Neural-network predictions for possibly hypothetical materials (not first-principles results)

When Nb substituting for Ag in Ag2ZnGeTeS3 (Cm, No. 8) is calculated with ML-r2SCAN, against HSE06's band edges, the energy separation between the deepest defect level and the nearest band edge is 0.45 eV.

When a Br interstitial in Y2TiO5 (Pnma, No. 62) is calculated with ML-r2SCAN, against HSE06's band edges, the energy separation between the deepest defect level and the nearest band edge is 1.9 eV.

We ran ML-r2SCAN+rVV10, against HSE06's band edges on a Zn interstitial in Ag2SiSe3 (Cmc21, No. 36) and found that its energy separation between the deepest defect level and the nearest band edge is 0.6 eV.

We ran ML-r2SCAN+rVV10, against HSE06's band edges on Ag substituting for Sn in Cd2SnSiAs4 (I-4, No. 82) and found that its energy separation between the deepest defect level and the nearest band edge is 0.36 eV.

When a S interstitial in In3AlO6 (R-3, No. 148) is calculated with ML-r2SCAN, against HSE06's band edges, the energy separation between the deepest defect level and the nearest band edge is 1.6 eV.

We ran ML-r2SCAN+rVV10, against HSE06's band edges on Si substituting for P in cubic Mg3P2 and found that its energy separation between the deepest defect level and the nearest band edge is 1.1 eV.

We ran ML-r2SCAN, against HSE06's band edges on a F interstitial in Sc3FeO6 (R-3, No. 148) and found that its energy separation between the deepest defect level and the nearest band edge is 1.4 eV.

When As substituting for Te in MgCd3Te4 (P-43m, No. 215) is calculated with ML-r2SCAN+rVV10, against HSE06's band edges, the energy separation between the deepest defect level and the nearest band edge is 0.45 eV.